Estimates, from a fitted model

Columns: ML-estimated band gap [eV]; ML-estimated total thermal conductivity [W/(m K)]
Ag8SnTe6 | 0.51, 0.268
Pb0.99Ca0.01S | 0.42, 2.13
GaSi3N5 | 5.08, 25.3
Ga(SeO4)F | 4.99, 3.85
Rb1.56Ni2.14Ti5.86O16 | 2.31, 2.10
SrFeSO | 1.41, 2.77
MnZnMoO5 | 2.35, 2.06
In2Bi0.1B0.9P3O12 (space group #176) | 5.03, 3.02
Fe4SiO4 | 1.96, 3.06
Be5SiSn4P10 | 1.68, 16.6
AgP2Se6 | 1.82, 1.33
Sr3Ta2V2MoO15 | 2.73, 1.40
Cs3SiTe6Cl19 | 2.54, 0.484
Na0.95K0.05Cl (space group #225) | 8.35, 4.45
Zn2InSbS5 | 2.30, 1.11
BaLa1.7Bi0.3Te4 | 1.00, 0.63